Estimates for ideal, clean interfaces

With ML-r2SCAN+rVV10, we obtain for HfC(001) with a Pt(001) overlayer (remark: this method has passed no lab check, and failed one on pairs that react) a work of separation of 3.96 J/m².

Calculations on V3Si(100) on a WC(10-10) substrate with ML-r2SCAN+rVV10 yield a work of separation of 4.97 J/m².

Calculations on Cmcm TaB(001) on Imma Zn2SnO4(100) [spinel (110)] with ML-r2SCAN+rVV10 (remark: this method failed a lab check: work of separation) yield a work of separation of 3.1 J/m².

Calculations on Im-3m Fe(100) on P4/nmm BiOF(001) with ML-r2SCAN+rVV10 (remark: this method failed a lab check: work of separation) yield a work of separation of 0.89 J/m².

Calculations on Pmn21 Cu2CdGeS4(110) on Pna21 ZnSiN2(100) with ML-r2SCAN+rVV10 yield a work of separation of 0.79 J/m².

Calculations on In(101) on a KMgF3(110) substrate with ML-r2SCAN+rVV10 (remark: this method failed a lab check: work of separation) yield a work of separation of 0.34 J/m².

Calculations on Fd-3m LiGa(111) on P6/mmm YB2(10-10) with ML-r2SCAN+rVV10 yield a work of separation of 2.83 J/m².

With ML-r2SCAN+rVV10, we obtain for Cd(0001) on a Zr2Ni(101) substrate a work of separation of 2.3 J/m².

With ML-r2SCAN+rVV10, we obtain for CoSn(20-21) on a Nb3Al2C(100) substrate a work of separation of 3.17 J/m².

With ML-r2SCAN+rVV10, we obtain for Ca(111) on CoSi(001) (FeSi structure) (remark: this method has passed no lab check, and failed one on pairs that react) a work of separation of 2.57 J/m².

Calculations on PtSb(10-11) on a PtSn(10-11) substrate with ML-r2SCAN+rVV10 yield a work of separation of 2.74 J/m².

With ML-r2SCAN+rVV10, we obtain for NbIr3(100) on a Nb(100) substrate a work of separation of 5.58 J/m².

With ML-r2SCAN+rVV10, we obtain for CoPt(001) on a MoSi2(101) substrate a work of separation of 4.45 J/m².

With ML-r2SCAN+rVV10, we obtain for PaAs(100) on a Ca2AsI(10-14) substrate (remark: this method failed a lab check: work of separation) a work of separation of 0.59 J/m².

With ML-r2SCAN+rVV10, we obtain for ThGe(100) on a K2PtCl4(001) substrate (remark: this method failed a lab check: work of separation) a work of separation of 0.81 J/m².

Calculations on Pm-3m YPd3(110) on R-3m NaInSe2(11-20) with ML-r2SCAN+rVV10 (remark: this method failed a lab check: work of separation) yield a work of separation of 1.93 J/m².

With ML-r2SCAN+rVV10, we obtain for Bi2MoO6(110) on a BaCu2O2(001) substrate a work of separation of 1.15 J/m².

With ML-r2SCAN+rVV10, we obtain for NaRhO2(10-14) on a LaCuOSe(102) substrate a work of separation of 1.03 J/m².

With ML-r2SCAN+rVV10, we obtain for baddeleyite-structured ZrO2(111) with a TiAl(101) overlayer (remark: this method failed a lab check: a work of adhesion's change between two substrates) a work of separation of 1.77 J/m².

Calculations on MoN(10-10) on a NdOBr(001) substrate with ML-r2SCAN+rVV10 (remark: this method failed a lab check: work of separation) yield a work of separation of 0.52 J/m².

With ML-r2SCAN+rVV10, we obtain for P6/mmm CoSn(0001) on P63/mmc LiO(0001) (remark: this method failed a lab check: work of separation) a work of separation of 0.92 J/m².

Calculations on Fm-3m Pt(111) on Pm-3m RbAu(110) with ML-r2SCAN+rVV10 (remark: this method failed a lab check: work of separation) yield a work of separation of 1.7 J/m².

Calculations on P42/mnm GeO2(110) on Fm-3m Na2Te(110) with ML-r2SCAN+rVV10 yield a work of separation of 0.76 J/m².

With ML-r2SCAN+rVV10, we obtain for TaAs(103) on a Cu(110) substrate a work of separation of 2.31 J/m².